Estimates, from a fitted model

# ML-estimated band gap [electron volts]; ML-estimated highest phonon frequency [wavenumbers]
C4H3Hg0.98Cd0.02I2N2: 2.4 3006
Sr3Bi0.848Cr0.212N0.97O0.05: 0.73 330
LiNbS2O7 (Cmc21, #36): 3.7 1149
Zn0.08Cd3.92GeS6Ni0.005: 2.5 386
NaMgVO4: 3.5 887
Zn1.007Te0.945Sb0.0416As0.0073: 2.0 192
SrCuSe0.94S0.06F: 2.8 310
Sn3S0.03P0.97O5F: 3.6 1049
Na2ZnSn3Se8: 2.0 268
Rb1.54Ti7.6Cu0.4O16: 2.8 914
Cu1.52Zn0.48O: 1.9 574
Na2PbGeS4: 2.4 400
Cs1.8Rb0.2TiCl6: 2.5 359
Al2Cd3Ge3O12: 4.3 876
RbH2(BrO3)3: 5.2 1409
Se3Y2: 2.2 224
La2Mg2Se2O3: 3.3 535
Cs2BaP2S6 (Pna21, #33): 4.0 585
CsHg4In5Se12: 1.5 244
Ge0.4Si0.6O2: 7.1 1105
KGeAs0.02Sb0.98 (P63mc): 0.66 230
Ba0.75Cd0.25ZrS3: 1.9 396
La4GaSbS9: 2.3 390
Ca2CoTeCl6 (P21/c, #14): 2.5 320